formula & symmetry & theory & E_coh [eV per atom] \\
\hline
Cs2Al2H3O2F7 & Cmmm & ML-r²SCAN & 4.61 \\
GdHoLu30O48 & R3m & ML-r²SCAN & 7.28 \\
Te2Cl3 & C2/c & ML-r²SCAN & 2.18 \\
Hf2Pd & P-3m1 & ML-r2SCAN+rVV10 & 6.37 \\
Cd3V9S16 & P63mc & ML-r²SCAN & 4.41 \\
YCuGe3Rh3 & C2/m & ML-r²SCAN & 5.18 \\
Rb2Sc2TiTe6 & C2/m & ML-r2SCAN+rVV10 & 3.99 \\
LuFeGaSbO7 & P4122 & ML-r²SCAN & 5.40 \\
Ca8RhPt2 & Cm & ML-r²SCAN & 3.57 \\
Be2SiSe4 & I-4 & ML-r2SCAN+rVV10 & 4.06 \\
Cs2GeO2 & P-1 & ML-r2SCAN+rVV10 & 3.89 \\
Sc3NiGa3Tl2 & P-62m & ML-r²SCAN & 3.71 \\
Hf14Sc7Ti14C34N & I4mm & ML-r²SCAN & 7.37 \\
Lu3Zn & Pm-3n & ML-r²SCAN & 3.72 \\
Ni15Ag3Pd2O5 & P2/c & ML-r²SCAN & 4.32 \\
ZnSn3 & I-42d & ML-r2SCAN+rVV10 & 2.89 \\
C9H15NO3 & P21 & ML-r2SCAN+rVV10 & 4.55 \\
La4Ge3 & Pnnm & ML-r2SCAN+rVV10 & 5.08 \\
Ga2Fe8Ni45Rh7 & P-6m2 & ML-r²SCAN & 4.77 \\
Y4InGaN2 & I-42d & ML-r²SCAN & 5.10 \\
Th2AgZn3 & Pmm2 & ML-r2SCAN+rVV10 & 3.70 \\
CeCdAsN & P4/nmm & ML-r²SCAN & 4.24 \\
CH5ClS6 & P21/c & ML-r2SCAN+rVV10 & 3.18 \\
W2MoTe4 & P-1 & ML-r²SCAN & 4.59 \\